Machine-learning estimates for real and hypothetical materials (not first-principles results).

Q: What does ML-r2SCAN+U+rVV10 give for Sr3Ti2TcO9 (space group Pccm)?
A: The hydrostatic bulk modulus is 185 GPa.

Task: estimate the ML-r2SCAN+rVV10 shifted to the HSE06 gap result for Si4HN5 (space group P2_1/c).
Answer: birefringence at 589 nm 0.041